Within ML-HSE, antiferroelectric orthorhombic lead hafnate(010) (from the bulk band edges) is found to have an electron affinity of 2.05 eV.

Within ML-r2SCAN+U and HSE06, double perovskite Ca2CoWO6 is found to have a reflectivity below the band gap of 0.126.

Within ML-r²SCAN, ScNbGe2 (space group P2/c) is found to have a hyperbolic bandwidth of 0.000 eV.

Within ML-r²SCAN, SrNiMg (space group F-43m) is found to have an ε2 at 1.25 eV excluding the intraband (Drude) term of 23.6.

Within ML-r²SCAN, Sr7Ga21Ni2Rh14Au (space group Cmcm) is found to have a ΔHf (incl. SOC) of -0.67 eV/atom.

BaZrGa6B13 (space group P1) was studied in ML-r²SCAN, where its reflectance at 550 nm equals 49.8 %.

Ca2Bi2S5 (space group Ima2) was studied in ML-r2SCAN+rVV10, where its electron mass parallel to the c-axis equals 0.60 m_e.

Y2O(TeO3)2 (space group C2/c) was studied in ML-r2SCAN shifted to the HSE06 gap, where its optical absorption coefficient for vertical transitions at a wavelength of 589 nm equals 0.0 per μm.